Q: What does ML-r2SCAN+SOC give for KTlSn2Br6 (space group R3, no. 146)?
A: The hole-band spin splitting is 31.7 meV.